Learned estimates of DFT results:

[ML-r²SCAN with HSE06 band edges] H2TaNbO6 (space group R3), Nb vacancy, in the growth that favours it most (remark: further charges may be stable): defect formation enthalpy with the Fermi energy at midgap = 5.30 eV
[an ML model of the study of a defect (r²SCAN, against HSE06's band edges, with one trapped carrier's self-interaction removed)] Cu2MnSnSeS3 (space group Cm), Al on Sn's site (remark: further charges may be stable): defect formation energy (DFE) with E_F at the center of the band gap, under defect-favoring growth conditions = 0.37 eV
[ML-r²SCAN with HSE06 band edges] CdGeO3 (space group I41/a, No. 88), Bi incorporated on the Ge sublattice, Δμ at the growth limit of lowest defect ΔH_f (remark: further charges may be stable): defect formation enthalpy with the Fermi energy at midgap = 1.49 eV
[ML-r²SCAN with HSE06 band edges] BeZn2S3 (space group Imm2, No. 44), Zn on the S site, Δμ at the growth limit of lowest defect ΔH_f (remark: further charges may be stable): defect formation enthalpy with the Fermi energy at midgap = 3.11 eV
[ML-r²SCAN with HSE06 band edges] Zn2ScSbO6 (space group R3, No. 146), O vacancy, Δμ at the growth limit of lowest defect ΔH_f (remark: further charges may be stable): defect formation enthalpy with the Fermi energy at midgap = 1.21 eV
[ML-r²SCAN with HSE06 band edges] Ca5CdO6 (space group C2/m), interstitial O, in the growth that favours it most (remark: further charges may be stable): defect formation enthalpy with the Fermi energy at midgap = 2.22 eV
[ML-r²SCAN with HSE06 band edges] Sr2InNbO6 (space group P21/c), La on Sr's site, in the growth that favours it most (remark: further charges may be stable): defect formation enthalpy with the Fermi energy at midgap = -0.80 eV
[ML-r²SCAN+rVV10 with HSE06 band edges] BiScTe3 (space group R3m, No. 160), H in an interstitial position, Δμ at the growth limit of lowest defect ΔH_f (remark: further charges may be stable): defect formation enthalpy with the Fermi energy at midgap = 1.66 eV
[ML-r²SCAN+rVV10 with HSE06 band edges] Cs2Co3S4 (space group Ibam, No. 72), Cs on the S site, Δμ at the growth limit of lowest defect ΔH_f (remark: further charges may be stable): defect formation enthalpy with the Fermi energy at midgap = 3.26 eV
[ML-r²SCAN with HSE06 band edges] Ba2YSc4PaSn2O14 (space group P-1, No. 2), O self-interstitial, Δμ at the growth limit of lowest defect ΔH_f (remark: further charges may be stable): defect formation enthalpy with the Fermi energy at midgap = 0.73 eV
[an ML model of the study of a defect (r²SCAN+rVV10, against HSE06's band edges)] TaTe2Cl6 (space group P-1, No. 2), H in an interstitial position (remark: further charges may be stable): defect formation energy (DFE) with E_F at the center of the band gap, under defect-favoring growth conditions = 0.78 eV
[ML-r²SCAN with HSE06 band edges] Li2W2O7 (space group P-1, No. 2), Zn incorporated on the Li sublattice, Δμ at the growth limit of lowest defect ΔH_f (remark: further charges may be stable): defect formation enthalpy with the Fermi energy at midgap = -0.36 eV
[ML-r²SCAN with HSE06 band edges] Sb2(SO4)3 (space group P21/c, No. 14), C incorporated on the O sublattice, Δμ at the growth limit of lowest defect ΔH_f (remark: further charges may be stable): defect formation enthalpy with the Fermi energy at midgap = 4.25 eV
[ML-r²SCAN with HSE06 band edges] ZrSiO4 (space group I41/a, No. 88), Al in an interstitial position, Δμ at the growth limit of lowest defect ΔH_f (remark: further charges may be stable): defect formation enthalpy with the Fermi energy at midgap = 1.54 eV
[ML-r²SCAN+rVV10 with HSE06 band edges] LiSiPd2Se4 (space group P-1, No. 2), Si self-interstitial, Δμ at the growth limit of lowest defect ΔH_f (remark: further charges may be stable): defect formation enthalpy with the Fermi energy at midgap = 2.44 eV
[ML-r²SCAN with HSE06 band edges] Cu4P3Se4 (space group P-1, No. 2), Se on the Cu site, Δμ at the growth limit of lowest defect ΔH_f (remark: further charges may be stable): defect formation enthalpy with the Fermi energy at midgap = 1.69 eV